Estimates from a network trained on simulations for known or invented materials:

ML-HSE06, on the structure from r²SCANh run on Na18ThTa2W3O31 (C2/m) finished: optical dielectric constant ε_∞ calculated with HSE06 = 3.05
ML-r²SCAN with HSE06's shift run on amorphous Hf0.68Si0.22Mg0.1O1.114N0.524 (remark: a learned potential made the glass; this method failed a lab check) finished: estimated Tauc bandgap E_g = 3.92 eV
ML-r²SCAN, quasi-harmonic to first order run on IrHf2Si2 (Immm, orthorhombic) finished: r²SCAN orientation-averaged coefficient of linear thermal expansion at 300 K = 7.1 ×10⁻⁶ K⁻¹
ML-r²SCAN+rVV10 run on amorphous MgO0.817N0.122 (remark: a learned potential made the glass) finished: ΔE_form = -2.45 eV per atom
ML-r2SCAN meta-GGA run on Sn3Ba2O8 (R-3, rhombohedral) finished: static k value = 10.0
ML-r²SCAN+rVV10 run on ScSe2S (Cmcm, orthorhombic) finished: G-modulus = 32.8 GPa
ML-r2SCAN meta-GGA run on amorphous Au47Ti33Zr20 (remark: a learned potential made the glass; the modulus is about 15% above a fully relaxed glass's) finished: elastic modulus (E) = 90 GPa
ML-PBE0 run on LiNbAl6Ni9O21 (P-1) finished: estimated band gap = 4.94 eV
ML-r2SCAN meta-GGA run on Co3Si4 (C2/m, monoclinic) finished: estimated band gap = 0.00 eV
ML-r2SCAN meta-GGA run on Zn2V (I4/mmm, tetragonal), neutral v_Zn center, Zn-rich chemical potentials finished: E_f = 1.32 eV
ML-r2SCAN meta-GGA run on GaPtTb (Pnma, orthorhombic) finished: G-modulus = 33.0 GPa
ML-HSE06 hybrid DFT run on MgAg2SiSe4 (I-42m, tetragonal) finished: electronic contribution to the dielectric constant = 5.85